# Approximate values from a learned model for known or invented materials (not first-principles results)

Calculations on Tl(0001)/Si-ended La₂SiO₅(010) with ML-r²SCAN+rVV10 (remark: this method failed a lab check) yield a reversible work per unit area to separate the interface into two free surfaces of 0.47 J m-2. Calculations on Ni(001)/Ta₂C(011̄2) with ML-r²SCAN+rVV10 (remark: this method failed a lab check) yield a reversible work per unit area to separate the interface into two free surfaces of 4.39 J m-2. With ML-r²SCAN+rVV10, we obtain for Sb(0001)/NiGe(011) (remark: this method failed a lab check) a reversible work per unit area to separate the interface into two free surfaces of 0.85 J m-2. With ML-r²SCAN+rVV10, we obtain for Mo(110)/ZrC(110) (remark: this method failed a lab check) a reversible work per unit area to separate the interface into two free surfaces of 4.75 J m-2. With ML-r²SCAN+rVV10, we obtain for Ag(111)/Si₂N₂O(110) (remark: this method failed a lab check) a reversible work per unit area to separate the interface into two free surfaces of 1.19 J m-2. Calculations on Ni(111)/LaAlO₃(101̄4) with ML-r²SCAN+rVV10 (remark: this method failed a lab check) yield a reversible work per unit area to separate the interface into two free surfaces of 1.47 J m-2. Calculations on Be(0001)/BaF₂(110) with ML-r²SCAN+rVV10 (remark: this method failed a lab check) yield a reversible work per unit area to separate the interface into two free surfaces of 0.44 J m-2. With ML-r²SCAN+rVV10, we obtain for Rh(111)/BaO(001) (remark: this method failed a lab check) a reversible work per unit area to separate the interface into two free surfaces of 1.07 J m-2. With ML-r²SCAN+rVV10, we obtain for Pb(001) on NaCl(110) (rock salt structure) (remark: this method failed a lab check) a reversible work per unit area to separate the interface into two free surfaces of 0.26 J m-2. With ML-r²SCAN+rVV10, we obtain for AgMg(110)/Ta₂O₅(100) (remark: this method failed a lab check) a reversible work per unit area to separate the interface into two free surfaces of 1.03 J m-2. Calculations on RuAl(110) on LaScO3(001) (orthorhombic perovskite structure) with ML-r²SCAN+rVV10 (remark: this method failed a lab check) yield a reversible work per unit area to separate the interface into two free surfaces of 1.66 J m-2. With ML-r²SCAN+rVV10, we obtain for Au(001)/SrMoO₄(001) (remark: this method failed a lab check) a reversible work per unit area to separate the interface into two free surfaces of 0.52 J m-2.